Calculated results with some random noise added

Compound, System, Functional, Pair binding energy for (Al_Si-C_i)^2- from Al_Si^1- + C_i^1- (isolated defects minus complex) [eV]
4H-carborundum, C–Al defect pair (C_i–Al_Si), approximate hybrid DFT (HSE06), 0.3